Estimated by a model fitted to DFT

Task: estimate the estimated r2SCAN+rVV10 result for the ZrTe2(0001) [P-3m1]/CoSn2(100) [I4/mcm] interface.
Answer: work of separation 0.5 J m-2

Q: What does estimated r2SCAN+rVV10 give for K(110) on Mo-ended Mo3Si(001) (A15 structure) (remark: this method has passed no lab check, and failed one on pairs that react)?
A: The work of separation is 1.02 J m-2.

Task: estimate the estimated r2SCAN+rVV10 result for the PdGa(111) [P2_13]/YSi2(11-20) [P6/mmm] interface.
Answer: work of separation 2.72 J m-2

Task: estimate the estimated r2SCAN+rVV10 result for P6222 NbGe2(10-10) on Fd-3m Lu2Ti2O7(110) (remark: this method failed a lab check: work of separation).
Answer: work of separation 1.48 J m-2

Task: estimate the estimated r2SCAN+rVV10 result for the YB12(111) [Fm-3m]/LuIr2(111) [Fd-3m] interface.
Answer: work of separation 6.09 J m-2

Task: estimate the estimated r2SCAN+rVV10 result for P-3m1 NiTe2(0001) on Pm-3m CuAu3(111).
Answer: work of separation 1.18 J m-2

Task: estimate the estimated r2SCAN+rVV10 result for the Nb2C(011) [Pnma]/NiAs(10-11) [P6_3/mmc] interface.
Answer: work of separation 2.89 J m-2

Task: estimate the estimated r2SCAN+rVV10 result for Pm-3m TmIn3(111) on F-43m BP(111)B (remark: this method failed a lab check: work of separation).
Answer: work of separation 2.13 J m-2

Task: estimate the estimated r2SCAN+rVV10 result for the MoN(10-10) [P6_3mc]/Ni3Se2(11-20) [R32] interface.
Answer: work of separation 3.24 J m-2

Q: What does estimated r2SCAN+rVV10 give for the MnGa(001) [P4/mmm]/BaMoO3(100) [Pm-3m] interface?
A: The work of separation is 3.4 J m-2.

Q: What does estimated r2SCAN+rVV10 give for the Ir2P(100) [Fm-3m]/MgCu2(100) [Fd-3m] interface?
A: The work of separation is 3.73 J m-2.

Task: estimate the estimated r2SCAN+rVV10 result for the NaI(100) [Fm-3m]/CdCl2(0001) [R-3m] interface.
Answer: work of separation 0.16 J m-2

Task: estimate the estimated r2SCAN+rVV10 result for the MoO3(100) [Pnma]/GeSe(001) [Pnma] interface.
Answer: work of separation 0.26 J m-2

Task: estimate the estimated r2SCAN+rVV10 result for the MoO2(10-1) [P2_1/c]/NbTe4(111) [P4/mcc] interface.
Answer: work of separation 0.43 J m-2

Task: estimate the estimated r2SCAN+rVV10 result for the TaO2(100) [P4_2/mnm]/CaH2(100) [Pnma] interface (remark: this method failed a lab check: work of separation).
Answer: work of separation 1.51 J m-2

Q: What does estimated r2SCAN+rVV10 give for the TaNi2(001) [I4/mmm]/TiTc(111) [Pm-3m] interface?
A: The work of separation is 4.75 J m-2.